Estimates, from a fitted model

ML-estimated formation enthalpy [eV/atom]
Er4SiPd | -0.71
Ir0.87Co0.13O2 | -0.88
OPt2 | -0.12
SeI4 | 0.03
AsO | -1.04
MgSeO4 | -1.67
TePd2O4 | -0.85
Sr2SO5 [C2/m] | -2.70
Dy3Mg2B5O14 | -3.26
Sr2Bi0.99Si0.01 | -0.87
Rb2Pd0.02Si0.98F6 | -3.30
CeB | -0.49
LaFe3 | 0.00
Ca(GaH4)2 | -0.13
Sb2S5 | -0.21
V7Cu10 [Aea2] | 0.08